Rough figures, taken from calculations and perturbed at random

Q: What does approximate HSE06 give for As on N's site next to P on N's site in wurtzite GaN [P63mc]?
A: The +1/0 thermodynamic level below the CBM is 2.24 eV.

Task: estimate the approximate HSE06 result for a complex of Al at a Sc site and an extra, interstitial H atom in bixbyite Sc2O3 (remark: Al_Sc–H_i(-1) is lower with its parts further apart).
Answer: E(+1/-1) − E_VBM 4.46 eV